Q: What does ML-r2SCAN give for the (113) surface of YMgGa2 [P4/mmm]?
A: The WF is 3.63 eV.

Q: What does ML-r2SCAN give for melt-quenched amorphous Ga$_5$Ge$_{25}$Se$_{18}$Te$_{52}$ (remark: a learned potential made the glass)?
A: The zero-frequency dielectric constant is 20.7.

Q: What does ML-r2SCAN with HSE06 band edges give for tantalum-site tungsten in alumotantite (aluminum tantalate) (in the growth limit that most favours this defect) (remark: further charges may be stable)?
A: The defect formation energy with E$_F$ halfway between the VBM and CBM is -0.17 eV.

Q: What does ML-r2SCAN with HSE06's shift give for melt-quenched amorphous Ca$_{0.61}$Mg$_{0.39}$O (remark: a learned potential made the glass; this method failed a lab check)?
A: The predicted Tauc bandgap E$_g$ is 4.33 eV.